Rough figures, taken from calculations and perturbed at random.

We report the approximate HSE06 barrier height for electrons going from Si to Si₀.₇₅Ge₀.₂₅ for the Si₀.₇₅Ge₀.₂₅/Si(001) heterointerface (remark: the alloy is an ordered stand-in) as 0.02 eV.
The approximate r²SCAN+rVV10 with HSE06 band edges barrier height for holes going from MgGeAs₂ to ZnO for chalcopyrite MgGeAs₂(100) grown on hexagonal ZnO(10-10) is about 2.80 eV.
Method: approximate HSE06; property: max. ETS over solute jumps; structure: N migration by the vacancy mechanism in Sc2O3 (Ia-3, bixbyite, on O's site, paired with a vacancy of O, charge +1); value: about 1.06 eV.
Q: What is the approximate HSE06 E(3+/5+) - E_VBM for the Si_Ga-S_O associate in β-Ga₂O₃ (C2/m) (remark: S_O–Si_Ga(+5) has rearranged away from the named sites; S_O–Si_Ga(+5) may not be converged; the host may rearrange around S_O–Si_Ga(+5))? A: 1.2 eV.
The value we adopt for the approximate r2SCAN E(1−/1+) - E_VBM of the Mg_Ti-F_O associate in antiferrodistortive TiSrO₃ (remark: sensitive to the host's soft mode; the perfect host can distort, which the reference lacks; the host may rearrange around F_O–Mg_Ti(+1)) is -0.55 eV.
For a system consisting of Agᵢ migration in monoclinic HfO₂ (2+ charge state, unpaired electrons: 1), the approximate r2SCAN three-dimensional diffusion barrier (upper limit) is 2.64 eV.
Q: What is the approximate r²SCAN+rVV10 with HSE06 band edges p-type SBH for SiC(111)B [F-43m] covered by orthorhombic PtSi(100) (remark: this method failed a lab check: a barrier's change between two metals on one substrate)? A: about 1.75 eV.
For a system consisting of ZnPS3 on WSi2N4, the approximate r²SCAN+rVV10 with HSE06 band edges barrier height for electrons going from WSi₂N₄ to ZnPS₃ is -0.5 eV.
